Properties predicted by machine learning (not simulated directly)

| Formula | Space group | System | Method | Remark | Result |
|---|---|---|---|---|---|
| BaCu3Tl2 | #183 | (10-10) slab | ML-r2SCAN | - | work function Φ 2.55 eV |
| amorphous Tm0.8Hf0.2O1.6 on 4H-SiC | - | - | ML-r2SCAN with hybrid band edges | a learned potential made the glass; this method failed a lab check; 4f levels left out | conduction-band offset ΔEc (Tm0.8Hf0.2O1.6 relative to 4H-SiC) 0.20 eV |